| compound | symmetry | system | functional | remark | result |
|---|---|---|---|---|---|
| Y2(GeN2)3 | R-3c, rhombohedral | - | ML-r2SCAN | without LO-TO splitting | highest-frequency Γ mode without LO–TO splitting 875 cm-1 |
| ZrPd2Si2 | I4/mmm, tetragonal | one palladium and one silicon atom with their lattice sites swapped, charge: 0 | ML-r2SCAN | - | ΔE for site exchange of a nearby atom pair 1.88 eV |